# Values estimated by a neural network for known or invented materials

ML-DFT-PBEsol run on Ti15Ga2Si19 in C2 finished: magnetization M = 0.000 μB per atom
ML-r2SCAN+rVV10 run on Na3SbTe3 in P21/c finished: vibrational energy at 0 K = 19.4 meV/atom